Machine-learning estimates, not calculations

formula; theory; remark; work of separation W_sep [J/m²]
A15 Cr₃Si(100) on top of orthorhombic Ta₅B₆(010); estimated r2SCAN+rVV10; -; 6.28
Pm-3m YZn(100) on R-3m RbErS2(10-14); estimated r2SCAN+rVV10; this method failed a lab check: work of separation; 1.29
fcc Al(100) on top of hexagonal K₃Bi(101̄0); estimated r2SCAN+rVV10; this method failed a lab check: work of separation; 0.52
hexagonal Ru₇B₃(112̄0) on top of cubic Ir(111); estimated r2SCAN+rVV10; -; 5.03
Al(111)/BaF₂(110); estimated r2SCAN+rVV10; this method failed a lab check: a work of adhesion's change between two substrates; 0.44
orthorhombic Cd₂GeAs₄(001) on top of cubic CaO(100); estimated r2SCAN+rVV10; -; 0.41
orthorhombic RuB₂(001) on top of monoclinic TaSb₂(001); estimated r2SCAN+rVV10; -; 3.75
tetragonal Sn(101) on top of hexagonal InN(101̄0); estimated r2SCAN+rVV10; this method failed a lab check: work of separation; 1.54
cubic Yb(111) on top of cubic SrTe(100); estimated r2SCAN+rVV10; this method failed a lab check: work of separation; 0.65
cubic TmAu(111) on top of hexagonal Tb(0001); estimated r2SCAN+rVV10; -; 2.57
hexagonal Cr₂AlC(101̄0) on top of cubic SrS(100); estimated r2SCAN+rVV10; this method failed a lab check: work of separation; 0.53
cubic Fe₄N(100) on top of cubic LaMg(100); estimated r2SCAN+rVV10; -; 2.62
Pt(001) on Ni2B(101) (CuAl2 structure); estimated r2SCAN+rVV10; this method has passed no lab check, and failed one on pairs that react; 4.34
Ca(111)/TiAl-ended Ti₃AlC(001); estimated r2SCAN+rVV10; this method has passed no lab check, and failed one on pairs that react; 1.54
orthorhombic HfSi₂(001) on top of WC-type MoP(101̄1); estimated r2SCAN+rVV10; -; 3.33
Mg(0001)/MgF₂(100); estimated r2SCAN+rVV10; this method failed a lab check: a work of adhesion's change between two substrates; 0.3